Output of a DFT surrogate for real and hypothetical materials.

Calculations on the (12-32) surface of Pt3Ga2 [R-3, #148] with ML-DFT (r2SCAN) yield a workfunction of 5.0 eV.

With ML-DFT (r2SCAN), we obtain for the (112) surface of LiDy2Pd2 [Immm, #71] a workfunction of 3.3 eV.